Estimated by a model fitted to DFT

zinc-blende GaP, Be_Ga-C_i complex by ML-predicted HSE06 (remark: shallow levels aren't counted) -> -1/-2 level below the conduction band minimum 0.13 eV
monoclinic HfO2 in P21/c, N on O's site next to a vacancy of O by surrogate HSE06 (remark: shallow levels aren't counted) -> ε(+7/+6) measured down from the conduction band edge 5.48 eV